Crystal; Symmetry; Functional; Remark; Result
hexagonal Co3Sc4Si2; P-62m; ML-r2SCAN; -; incompressibility 106 GPa
monoclinic BiIn7Cu16O32; C2; ML-r2SCAN+U; -; elastic shear modulus 67 GPa
glassy B-H-Si (28 at.% H and 22 at.% Si, balance B, 2.564 g/cc); -; ML-r2SCAN; a learned potential made the glass; static dielectric constant ε_0 17.2
RbLuO2(10-11)/Li2O(111) stack; -; ML-r2SCAN+rVV10 with HSE06 band edges; -; valence band discontinuity ΔE_v (positive if higher in RbLuO2) -0.57 eV
rhombohedral Cu3PtMg2; R-3m; ML-r2SCAN; -; ΔE_f -0.37 eV per atom
amorphous W52Mg22P26; -; ML-r2SCAN; "a learned potential made the glass; the modulus is about 15% above a fully relaxed glass's"; Young's modulus E 149 GPa
bilayer HgCl2; -; ML-r2SCAN+rVV10; this method failed a lab check; reversible work of separation per unit interface area 0.275 J m-2
amorphous Zn73Y15Sc12 oxide; -; ML-r2SCAN+rVV10; a learned potential made the glass; energy of formation from the elements -2.23 eV per atom